U-Co-In compound UCoIn₄ [P4̄m2], In_Co + Co_In antisite pair, charge: 0
functional: ML-r2SCAN meta-GGA
energy required to interchange two atoms on nearby lattice sites: 1.19 eV

film of erbium dihydride on AlGaAs₂(001)
functional: ML-r2SCAN meta-GGA
interfacial energy: -0.10 J m-2

film of tantalum digermanide on Ga₂AsSb(001)
functional: ML-r2SCAN meta-GGA
interfacial energy: 1.14 J m-2

Ti [P6₃/mmc], dilute-limit Ga incorporation
functional: ML-r2SCAN meta-GGA
heat of solution ΔH_sol from the pure element: -1.15 eV